Estimated by a model fitted to DFT

[ML-predicted r2SCAN+rVV10] K₂MgH₄(001) (I4/mmm) on Al₅C₃N(0001) (P6₃/mmc): work of separation = 0.35 J/m²
[ML-predicted r2SCAN+rVV10] Mo₃Ga(111) (Pm3̄n) on TlErS₂(0001) (R3̄m) (remark: this method failed a lab check: work of separation): work of separation = 1.49 J/m²
[ML-predicted r2SCAN+rVV10] Tm₂O₂S(0001) (P3̄m1) on SiC(100) (F4̄3m): work of separation = 2.35 J/m²
[ML-predicted r2SCAN+rVV10] P63/mmc Nb2GaC(10-10) on Cmcm Pd3S(110): work of separation = 2.61 J/m²
[ML-predicted r2SCAN+rVV10] V₆Si₅(110) (Ibam) on VTc(110) (Pm3̄m): work of separation = 5.01 J/m²
[ML-predicted r2SCAN+rVV10] Tl(0001) on Ta2B(101) (CuAl2 structure) (remark: this method has passed no lab check, and failed one on pairs that react): work of separation = 2.11 J/m²
[ML-predicted r2SCAN+rVV10] I4/mmm Pt2Si(100) on Fm-3m Rh(110): work of separation = 3.64 J/m²
[ML-predicted r2SCAN+rVV10] TaRu(110) (P4/mmm) on ZnWO₄(111) (P2/c) (remark: this method failed a lab check: work of separation): work of separation = 2.39 J/m²